Estimates, from a fitted model

For each compound: ML-estimated formation energy [eV/atom]; ML-estimated volume per atom [Å³]; ML-estimated thermal conductivity [W/(cm K)]
Ca3W2O7 = -2.77, 12.6, 0.036
Ag2FeF4 = -1.71, 13.7, 0.010
Au2In5 = -0.20, 23, 0.44
Cs3RuI7 = -1.03, 45, 0.0048
SrSiF6 = -3.81, 12.1, 0.027
MnZr = -0.22, 17.2, 0.15
Nd3Zn2Se3Cl7 = -2.08, 25, 0.0074
BePt = -0.71, 11.3, 0.67